Estimated by a model fitted to DFT

With surrogate r²SCAN+rVV10, we obtain for Fd-3m ZrMo2(100) on I41md NbAs(001) an ideal work of separation of 4.37 J m-2.
With surrogate r²SCAN+rVV10, we obtain for a film of orthorhombic Pd3S(001) on TiSi2(001) [Fddd] an ideal work of separation of 3.16 J m-2.
Calculations on a film of tetragonal FePt(001) on hexagonal Ti2InN(0001) with surrogate r²SCAN+rVV10 yield an ideal work of separation of 5.54 J m-2.
Calculations on a film of fluorite CaF2(111) on hexagonal K3As(10-10) with surrogate r²SCAN+rVV10 yield an ideal work of separation of 0.28 J m-2.
With surrogate r²SCAN+rVV10, we obtain for a film of β-Zr2N2S(0001) on cubic GaN(110) an ideal work of separation of 1.93 J m-2.
Calculations on a film of hexagonal Pd2Si(11-21) on rhombohedral KLaTe2(01-12) with surrogate r²SCAN+rVV10 (remark: this method failed a lab check: work of separation) yield an ideal work of separation of 0.93 J m-2.
With surrogate r²SCAN+rVV10, we obtain for Re(0001) on Al2O3(11−20) (corundum structure) (remark: this method failed a lab check: a work of adhesion's change between two substrates) an ideal work of separation of 1.59 J m-2.
Calculations on a film of hcp Er(10-10) on hexagonal Tb(10-11) with surrogate r²SCAN+rVV10 yield an ideal work of separation of 2 J m-2.
With surrogate r²SCAN+rVV10, we obtain for a film of hexagonal Pd2Si(0001) on hexagonal Tb(0001) an ideal work of separation of 3.75 J m-2.
Calculations on P4/mcc TaTe4(110) on P63/mmc Re(0001) with surrogate r²SCAN+rVV10 yield an ideal work of separation of 1.74 J m-2.
With surrogate r²SCAN+rVV10, we obtain for a film of hexagonal WN(10-10) on tetragonal Pb2ZrTiO6(110) [perovskite (100)] (remark: this method failed a lab check: work of separation) an ideal work of separation of 1.63 J m-2.
Calculations on a film of fcc Pt(111) on cubic KMgF3(110) with surrogate r²SCAN+rVV10 (remark: this method failed a lab check: work of separation) yield an ideal work of separation of 0.57 J m-2.